# Machine-learning estimates for possibly hypothetical materials (not calculations)

Task: estimate the ML-r²SCAN+rVV10 result for monolayer TiS3 on Td-WTe2.
Answer: work per unit area to rigidly separate the interface 0.30 J m⁻²

Q: What does ML-r²SCAN+rVV10 give for 1L PtSe₂ in contact with AuIn₂(111)?
A: The work per unit area to rigidly separate the interface is 0.58 J m⁻².

Task: estimate the ML-r²SCAN+rVV10 result for 1L MoSSe (Se side down) in contact with Sn(101).
Answer: work per unit area to rigidly separate the interface 0.39 J m⁻²

Task: estimate the ML-r²SCAN+rVV10 result for 1L SnS₂ in contact with Ag(111).
Answer: work per unit area to rigidly separate the interface 0.88 J m⁻²

Task: estimate the ML-r²SCAN+rVV10 result for 1L antimonene in contact with TiSe₂.
Answer: work per unit area to rigidly separate the interface 0.26 J m⁻²

Task: estimate the ML-r²SCAN+rVV10 result for 1L h-BN in contact with Pt(100).
Answer: work per unit area to rigidly separate the interface 0.52 J m⁻²

Task: estimate the ML-r²SCAN+rVV10 result for monolayer MoSi2N4 on Cr(110).
Answer: work per unit area to rigidly separate the interface 0.98 J m⁻²

Task: estimate the ML-r²SCAN+rVV10 result for 1L InSe in contact with PtTe.
Answer: work per unit area to rigidly separate the interface 0.31 J m⁻²

Q: What does ML-r²SCAN+rVV10 give for 1L α-In₂Se₃ (octahedral In down) in contact with PtTe?
A: The work per unit area to rigidly separate the interface is 0.36 J m⁻².

Q: What does ML-r²SCAN+rVV10 give for 1L phosphorene in contact with Ni(110)?
A: The work per unit area to rigidly separate the interface is 4.44 J m⁻².

Task: estimate the ML-r²SCAN+rVV10 result for 1L α-In₂Se₃ (octahedral In down) in contact with Bi(0001).
Answer: work per unit area to rigidly separate the interface 0.35 J m⁻²

Q: What does ML-r²SCAN+rVV10 give for monolayer GaSe on AuIn2(111)?
A: The work per unit area to rigidly separate the interface is 0.30 J m⁻².

Q: What does ML-r²SCAN+rVV10 give for 1L ZrNCl in contact with ZrSiS?
A: The work per unit area to rigidly separate the interface is 0.24 J m⁻².

Task: estimate the ML-r²SCAN+rVV10 result for 1L BiOBr in contact with PdTe₂.
Answer: work per unit area to rigidly separate the interface 0.22 J m⁻²

Q: What does ML-r²SCAN+rVV10 give for monolayer WSSe (Se side down) on HfTe2?
A: The work per unit area to rigidly separate the interface is 0.27 J m⁻².

Q: What does ML-r²SCAN+rVV10 give for monolayer GeSe on Pt3Sn(111)?
A: The work per unit area to rigidly separate the interface is 1.69 J m⁻².

Task: estimate the ML-r²SCAN+rVV10 result for 1L ZrS₃ in contact with Tl(0001).
Answer: work per unit area to rigidly separate the interface 0.48 J m⁻²

Task: estimate the ML-r²SCAN+rVV10 result for 1L Bi₂Se₃ in contact with Ti(0001).
Answer: work per unit area to rigidly separate the interface 5.69 J m⁻²

Q: What does ML-r²SCAN+rVV10 give for 1L Bi₂Te₃ in contact with Sb(011̄2)?
A: The work per unit area to rigidly separate the interface is 0.34 J m⁻².

Q: What does ML-r²SCAN+rVV10 give for 1L GeS in contact with Pb(100)?
A: The work per unit area to rigidly separate the interface is 0.42 J m⁻².

Q: What does ML-r²SCAN+rVV10 give for 1L MoS₂ in contact with TaN(100)?
A: The work per unit area to rigidly separate the interface is 1.63 J m⁻².

Q: What does ML-r²SCAN+rVV10 give for 1L MoSe₂ in contact with TaC(100)?
A: The work per unit area to rigidly separate the interface is 0.72 J m⁻².

Task: estimate the ML-r²SCAN+rVV10 result for monolayer PtTe2 on Au(100).
Answer: work per unit area to rigidly separate the interface 1.06 J m⁻²

Q: What does ML-r²SCAN+rVV10 give for 1L ZrSe₃ in contact with NiTe₂?
A: The work per unit area to rigidly separate the interface is 0.35 J m⁻².